Estimated by a model fitted to DFT

ML-HSE06 gives the Mg_Al-Mg_Al associate in alpha-alumina (space group R-3c) a pairing energy ((Mg_Al-Mg_Al)^{+} from Mg_Al^{0} + Mg_Al^{+}, isolated defects minus complex) of 0.51 eV. ML-predicted HSE06 gives Ta on Ga's site next to interstitial H in zinc-blende GaAs (space group F-43m) a pairing energy (Fermi level in the middle of the gap, isolated defects minus complex) of 0.77 eV. ML-predicted HSE06 predicts that the F_i-W_Zr associate in monoclinic zirconia (space group P21/c) has a pairing energy ((W_Zr-F_i)^{-} from W_Zr^{0} + F_i^{-}, isolated defects minus complex) of 0.09 eV. ML-predicted HSE06 predicts that the V_O-Zr_Be associate in wurtzite beryllium oxide (remark: shallow levels aren't counted) has an ε(+/0) − E_v of 6.01 eV. ML-predicted HSE06 predicts that the Mn_i-Mn_Al associate in rhombohedral perovskite lanthanum aluminate has a pairing energy (neutral pair from neutral constituents, isolated defects minus complex) of 1.92 eV. estimated HSE06 predicts that the Be_i-As_O associate in monoclinic hafnium oxide (remark: shallow levels aren't counted) has an ε(+/−) − E_v of 4.62 eV. ML-estimated HSE06 predicts that the V_O-Be_Ga associate in InGaZnO4 (IGZO) (space group P2/m) (modeled as an ordered alloy) (remark: shallow levels aren't counted) has an ε(2+/+) − E_v of 0.06 eV. ML-estimated HSE06 gives the La_Mo-Ga_S associate in molybdenite (molybdenum disulfide) (space group P63/mmc) a pairing energy (neutral pair from neutral constituents, isolated defects minus complex) of 0.81 eV.